Estimated by a model fitted to DFT

| Formula | Theory | Remark | Work of separation [J/m²] |
|---|---|---|---|
| P6₃/mmc Re(0001) grown on P6̄2m Pd₂Si(101̄0) | ML-estimated r2SCAN+rVV10 | - | 3.86 |
| Fm3̄m VH₂(111) grown on P6₃/mmc Co(101̄0) | ML-estimated r2SCAN+rVV10 | - | 3.63 |
| R3m NiS(02-21) on I-42d CuBS2(110) | ML-estimated r2SCAN+rVV10 | this method failed a lab check: work of separation | 1 |
| P4₂/mnm MoO₂(001) grown on P4₂/mnm TaO₂(110) | ML-estimated r2SCAN+rVV10 | - | 1.93 |
| Fm-3m TaN(100) on R-3c Ni3C(10-14) | ML-estimated r2SCAN+rVV10 | - | 3.55 |
| P63/mmc Tb(0001) on Pm-3m Ba3SnO(110) | ML-estimated r2SCAN+rVV10 | - | 1.02 |
| P4/mmm CoPt(100) grown on Fm3̄m TiN(100) | ML-estimated r2SCAN+rVV10 | - | 2.86 |
| P4/mmm FePd(101) grown on Aea2 Si₂CN₄(100) | ML-estimated r2SCAN+rVV10 | this method failed a lab check: work of separation | 1.51 |